| formula | space group | functional | predicted minimum vertical gap between the valence and conduction bands [eV] |
|---|---|---|---|
| CaZnO2 | Pnma | ML-r²SCANh | 3.65 |
| YLu2AlO6 | Pmma, no. 51 | ML-DFT (r2SCAN) | 4.83 |